Approximate values from a learned model:

compound; symmetry; functional; estimated band gap [eV]
Hg3Be2Se4S; Imm2; ML-r2SCAN+rVV10; 0.73